crystal & symmetry & system & theory & remark & result \\
\hline
tetragonal In$_2$CrF$_4$ & I4/mmm, tetragonal & - & ML-r2SCAN+U & - & bulk modulus B 41.0 GPa \\
monoclinic ZnBe$_2$Si$_3$N$_6$ & Pm, monoclinic & antisite beryllium on the nitrogen sublattice & ML-r2SCAN with HSE06 band edges & further charges may be stable & trap level E$_t$ − E$_v$ (0/-) 3.56 eV \\
tetragonal ZnSiP$_2$ & I$\bar{4}$2d, tetragonal & missing zinc atom & an ML model of the study of a defect (r2SCAN, against HSE06's band edges) & further charges may be stable & E$_f$(defect) at E$_F$ = (E$_V$ + E$_C$)/2 for the most favorable chemical potentials 1.77 eV \\
Mg4Tl3TeBr10 & Pc & - & ML-DFT-r2SCAN & - & estimated energy gap 1.29 eV \\
H2C3BrNO & Cmmm & - & ML-r2SCAN+rVV10 & - & electron effective mass m* 3.0 m_e \\
monoclinic NiPtSi$_2$(111) surface & P2$_1$/m, monoclinic & - & ML-DFT-r2SCAN & - & energy of hydrogen adsorption with the regularized-restored SCAN (r²SCAN) functional -0.69 eV \\
Al0.125Ga0.875Sb/In0.0625Al0.9375Sb on InP(001) & - & - & ML-HSE06 + spin-orbit coupling & this method failed a lab check & VBO (Al$_{0.125}$Ga$_{0.875}$Sb − In$_{0.0625}$Al$_{0.9375}$Sb) 0.35 eV \\
cubic LaGaSe$_2$ & Im$\bar{3}$m, cubic & - & ML-optB86b-vdW & - & enthalpy of formation -1.25 eV per atom \\
rhombohedral STi$_2$Co$_9$ & R$\bar{3}$m, rhombohedral & - & ML-DFT-r2SCAN & - & estimated energy gap 0.00 eV \\
BaBi3 & Im-3m & - & ML-r2SCAN+rVV10 & - & shear elastic modulus 16.9 GPa \\
Os(0001) on a SnO2-ended cubic perovskite-structured BaSnO$_3$(001) substrate & - & - & ML-r2SCAN+rVV10 with HSE06 band edges & - & electron barrier height 0.02 eV \\
Tl2Sr3O6 & Pbam & - & ML-r2SCAN, quasi-harmonic to first order & - & r2SCAN-calculated average linear thermal expansivity at T = 300 K 13.2 ppm/°C \\
Ac2SeSICl & P4/nmm & - & ML-r2SCAN and r2SCAN+rVV10 & - & ion-clamped dielectric constant 5.03 \\
orthorhombic LaAsO$_4$ & Cmcm, orthorhombic & - & ML-DFT-r2SCAN & - & estimated energy gap 4.80 eV \\
amorphous Hf51Pb26Sr23 oxide & - & - & ML-r2SCAN+rVV10 & a learned potential made the glass & Young's modulus 73 GPa \\
orthorhombic MgV$_2$O$_6$ & Pbcn, orthorhombic & chlorine substitutional on oxygen & ML-r2SCAN with HSE06 band edges & further charges may be stable & trap level E$_t$ − E$_v$ (+/0) 2.53 eV \\